formula & space group & method & result \\
\hline
AgSrTe$_3$Y & Cmcm, no. 63 & ML-r2SCAN+rVV10 & m$_h$ 0.48 m_e \\
C$_5$Cr$_6$GaNb$_2$Zr$_3$ & Amm2, no. 38 & ML-DFT-r2SCAN & rigidity modulus 120 GPa \\
Fr4Sr4Li2CaMgBi6 & P-1 & ML-r2SCAN+rVV10 & predicted bandgap 0.88 eV \\
O$_8$Ta$_2$ZnZr & P2, no. 3 & ML-DFT-r2SCAN & static relative permittivity 28.5 \\